ML estimates for possibly hypothetical materials (not first-principles results)

We ran ML-DFT-r2SCAN on Te0.63Nb0.25Al0.12Ox glass (remark: a learned potential made the glass) and found that its static dielectric constant is 20.9.